Surrogate-model predictions

With ML-predicted r²SCAN+rVV10, we obtain for Ta2C (0001)/Co2FeAl (110) a work of separation of 5.02 J m-2. Calculations on WTe2 (001)/TaSe3 (10-1) with ML-predicted r²SCAN+rVV10 yield a work of separation of 0.26 J m-2. With ML-predicted r²SCAN+rVV10, we obtain for Ta2N (11-2-1)/ErAs (100) a work of separation of 2.28 J m-2. With ML-predicted r²SCAN+rVV10, we obtain for La(001) on Sn-ended Ti2SnC(0001) (211 MAX structure) (remark: this method has passed no lab check, and failed one on pairs that react) a work of separation of 2.62 J m-2.